Learned estimates of DFT results for known or invented materials (not calculations)

ML-r2SCAN+rVV10 predicts that a (001)-oriented surface of monoclinic C₁₅H₁₂FN₃O (#4) (from the bulk band edges) has an ionisation energy of 5.62 eV. ML-r2SCAN+rVV10 with HSE06 band edges gives interstitial vanadium in rhombohedral MgVS₂ (#166) (remark: further charges may be stable) a trap level Et − Ev (0/−) of 2.43 eV. ML-r2SCAN predicts that monoclinic Ba₆Y₂₈Ta₃₉In₂Pt₄ (#5) has a rigidity modulus of 28.8 GPa. an ML model of the bands' velocities (r2SCAN, with PBEsol's spin-orbit correction) predicts that trigonal Ti₉Se₄S₈ (#149) has a Drude plasma frequency calculated with r2SCAN of 1.86 eV. ML-r2SCAN gives a (110)-oriented surface of monoclinic Ba₄Ti₂S₇O (#15) (from the bulk band edges) an ionisation energy of 5.71 eV. ML-r2SCAN gives triclinic Li₂YNpO₆ (#2) a formation energy per atom of -2.88 eV per atom. ML-r2SCAN+U and HSE06 gives LaP3O9 (P1) a static εr of 6.9. ML-r2SCAN predicts that monoclinic La₃MoO₆ (#10) has an average LTC at room temperature excluding isotope scattering, from r2SCAN Boltzmann transport calculations of 4.3 W/(m K). ML-HSE06 gives Se_Sc in triclinic Sc₃SiGeSe₈ (#2) (remark: further charges may be stable) a trap level Et − Ev (0/−) of 0.83 eV. ML-r2SCAN with HSE06's shift gives Hf₀.₄₃Al₀.₃₇Zr₀.₂O₁.₄₈N₀.₂₂ glass (remark: a learned potential made the glass; this method failed a lab check) an estimated Tauc-plot optical bandgap of 4.26 eV. ML-r2SCAN+rVV10 gives Al₂O₃-TiO₂-BaO glass (molar ratio 58.7:28.6:12.7) (remark: a learned potential made the glass) an elastic modulus of 129 GPa. ML-r2SCAN+rVV10 predicts that Te₂₈As₂₅Se₂₄Hf₂₃ glass (remark: a learned potential made the glass) has an elastic modulus of 31.1 GPa. ML-r2SCAN predicts that a (131)-oriented surface of orthorhombic LaPdGe₂ (#63) has a work function of 3.81 eV. ML-HSE06 predicts that Tlᵢ in monoclinic Tl₃HSe₂O₈ (#12) (remark: further charges may be stable) has a trap level Et − Ev (+/0) of 3.13 eV. ML-r2SCAN+rVV10 predicts that orthorhombic Ge₂S₃ (#59) has an estimated band gap of 0.78 eV. ML-r2SCAN+rVV10 gives tetragonal YSiTe (#129) an estimated band gap of 0.00 eV. ML-r2SCAN with HSE06 band edges gives Li_Zn in hexagonal zinc monoselenide (ZnSe) (#186) (remark: further charges may be stable) a trap level Et − Ev (0/−) of 0.13 eV. ML-HSE06+SOC predicts that the Al₀.₁₂₅Ga₀.₈₇₅As₀.₆₈₇₅P₀.₃₁₂₅/Sn₀.₀₆₂₅Ge₀.₉₃₇₅ heterojunction, strained to GaAs (001) (remark: this method failed a lab check) has a conduction band offset ΔEc (positive if lower in Al₀.₁₂₅Ga₀.₈₇₅As₀.₆₈₇₅P₀.₃₁₂₅) of -0.28 eV. ML-r2SCAN predicts that a dilute Sn solute in Ir (Fm-3m) has a solution energy relative to the elemental solute of 0.57 eV. ML-r2SCAN gives an IrSi electrode on amorphous SiO₂ (remark: a learned potential made the glass) a work of separation W_sep without relaxation of 0.57 J/m². ML-r2SCAN gives monoclinic K₃Lu₁₁Te₁₈ (#12) an electron effective mass m* of 0.48 m₀. ML-r2SCAN+rVV10 with HSE06 band edges predicts that monolayer ZrSe2 on Zr(0001) (remark: this method failed a lab check) has a Schottky barrier height for electrons of 0.32 eV. ML-r2SCAN+rVV10 predicts that Ta₂O₅-B₂O₃-BaO glass (molar ratio 64.9:15.3:19.8) (remark: a learned potential made the glass) has a density (d) of 6.71 g/cc. ML-r2SCAN predicts that the dilute limit of Ga doping in hexagonal titanium (Ti) (#194) has a solution energy relative to the elemental solute of -1.15 eV.